* SrWON2 [P1], C on N's site: ML-DD-RSH-CAM (remark: further charges may be stable) ε(0/−) − E$_{v}$ 0.79 eV
* Ba$_{2}$Sn intermetallic [Pnma, orthorhombic], K$_\text{Ba}$: ML-r2SCAN with HSE06 band edges (remark: further charges may be stable) ε(0/−) − E$_{v}$ 0.00 eV